Machine-learning estimates, not calculations

At the ML-HSE level, a complex of F on the O site and an interstitial vanadium atom in rutile titania in P4$_2$/mnm shows a binding energy (positive = bound) for (F$_\text{O}$–vanadium$_\text{i}$) (q = +2) formed from F$_\text{O}$ (q = +1) + vanadium$_\text{i}$ (q = +1) of 0 eV.
According to estimated HSE06, the Mn interstitial carrying total charge +2 in SiGe, ordered as zinc blende (the real alloy is random) has a diffusion barrier of 0.76 eV.
At the ML-estimated HSE06 level, the 0 state of diffusing Nb interstitials in InGaAs2 in P-4m2 (ordered zinc-blende) shows a migration energy of 0.97 eV.
At the ML-HSE06 level, N on O's site next to Si on La's site in rhombohedral LaAlO3 in R-3c shows a pair binding energy at total charge 0 of 0.81 eV.